All results below come from a machine-learned surrogate that estimates what the named method would give; none is a calculation or measurement. Some random noise has been added.

We consider the Mo(110)/SrO-ended SrTiO3(001) (cubic perovskite structure) interface after the addition of B at a coverage of 0.44 ML (remark: not checked against measurements), for which the estimated r2SCAN interfacial work of separation (both surfaces relaxed, impurity retained by the one that binds it more strongly) is 1.5 J/m2.
The estimated r2SCAN result for the relaxed work of separation (cost per unit area of detaching the film, with the impurity on the more favourable face) of AlF3(01-12) (rhombohedral trifluoride structure) covered first with Mn at a coverage of 0.70 ML and then with Sn(100) (remark: not checked against measurements) is 0.1 J/m².
The estimated r2SCAN+rVV10 data give the relaxed work of separation (impurity left on the energetically preferred surface) for a film of Ru(0001) on MgO(001) (rock salt structure) with H at a dose of 1.4e15 cm^-2 at the interface (remark: this method failed a lab check: a work of adhesion's change between two substrates) as 0.6 J/m².
What does estimated r2SCAN give for the impurity-modified work of separation of an interface holding 5.9 B atoms per square nanometre between Al(001) and MgB2(10-11) (aluminium diboride structure) (remark: not checked against measurements)? about 2.0 J/m².
Next is an interface holding 8.0e14 atoms/cm² of H between Cr(110) and MnP-type NiGe(210) (remark: not checked against measurements), where estimated r2SCAN puts the interfacial work of separation (both surfaces relaxed, impurity retained by the one that binds it more strongly) at 2.2 J/m2.
At the estimated r2SCAN+rVV10 level, the impurity-modified work of separation for the Os(0001)/wurtzite-type ZnO(10-10) stack with H at an areal density of 8.0 nm^-2 between the layers (remark: this method failed a lab check: a work of adhesion's change between two substrates) is about 1.7 J/m².
System: Cu(111) on B-ended NbB2(0001) (aluminium diboride structure) with S at a dose of 1.2e15 cm^-2 between them (remark: not checked against measurements); functional: estimated r2SCAN; work of separation (relaxed, with the impurity staying on whichever surface gives the lower energy): 0.4 J/m².
Note on the Al3Sc(111)-on-rhombohedral oxyfluoride-type YOF(0001) interface carrying 1.0e15 atoms/cm² of O (remark: this method failed a lab check: a work of adhesion's change between two substrates): work of separation with estimated r2SCAN+rVV10 is 0.9 J/m2.
Estimated r2SCAN | SrO-ended SrTiO3(001) (cubic perovskite structure) coated with NiAl(110), with 7.7 atoms/nm² of O at the boundary (remark: not checked against measurements) | interfacial work of separation (both surfaces relaxed, impurity retained by the one that binds it more strongly) | about 1.32 J/m2
Question: For AlN(10-10) (wurtzite structure) covered first with 4.9e14 S atoms per square centimetre and then with Al(111) (remark: not checked against measurements), what is the relaxed separation work in estimated r2SCAN? Answer: 1.4 J/m2.
Result for the Nb(110)-on-β-YF3-type YF3(010) interface carrying 1.1e15 C atoms per square centimetre (remark: not checked against measurements), estimated r2SCAN level, work of separation after relaxation: 0.4 J/m2.
Our estimated r2SCAN estimate of the relaxed work of separation (impurity left on the energetically preferred surface) for ruthenium diboride-type RuB2(110) covered first with 8.2 atoms of N per square nanometre and then with Pb(111) (remark: not checked against measurements) is 1.06 J/m2.
Using estimated r2SCAN+rVV10, we find that the relaxed work of separation for the Sn(100)/rock salt-type BaO(001) boundary decorated with Mn at a dose of 1.3e15 cm^-2 (remark: this method failed a lab check: a work of adhesion's change between two substrates) is about 1.6 J/m².
When the CuAu(101)-on-Ta2Si(112) (CuAl2 structure) interface carrying F at an areal density of 12.0 nm^-2 (remark: this method has passed no lab check, and failed one on pairs that react) is treated with estimated r2SCAN+rVV10, the work of separation after relaxation is 0.63 J/m2.
For the Sn(100)-on-rock salt-type BaO(001) interface carrying 5.5 atoms of C per square nanometre (remark: not checked against measurements), the relaxed film-substrate work of separation expected from estimated r2SCAN is 0.35 J/m2.
For the work of separation (relaxed separated slabs minus the joined interface, per unit area, with the impurity on its preferred side) for the In(101)/SrMoO3(110) (cubic perovskite structure) interface with 3.6 atoms/nm² of F (remark: this method has passed no lab check, and failed one on pairs that react), the estimated r2SCAN+rVV10 value is about 0.4 J/m2.
Estimated r2SCAN+rVV10 | the Cr(110)/Sn-ended 211 MAX-type Zr2SnC(0001) boundary decorated with Cr at a dose of 6.1e14 cm^-2 (remark: this method has passed no lab check, and failed one on pairs that react) | work of separation | 2.7 J/m²
